Q: What does ML-r²SCAN+rVV10 give for PtSmGeBr7 (Ibam)?
A: The me* is 1.24 m₀.

Q: What does ML-r²SCAN+rVV10 give for hydrohalite (NaCl·2H2O)?
A: The me* is 0.49 m₀.

Q: What does ML-r²SCAN give for MgCaGeO4 olivine?
A: The me* is 0.43 m₀.

Q: What does ML-r²SCAN+rVV10 give for HfGeSe4 (Cmc2_1)?
A: The me* is 0.51 m₀.

Q: What does ML-r²SCAN+rVV10 give for BiKSe2 (R-3m)?
A: The me* is 0.228 m₀.

Task: estimate the ML-r²SCAN+rVV10 result for Pb4O8SH2 (P-1).
Answer: me* 0.78 m₀

Q: What does ML-r²SCAN+rVV10 give for Ti2Ba3Rb6Po2Se7 (C2/m)?
A: The me* is 2.9 m₀.

Task: estimate the ML-r²SCAN+rVV10 result for ZnMgTe2 (P3m1).
Answer: me* 0.157 m₀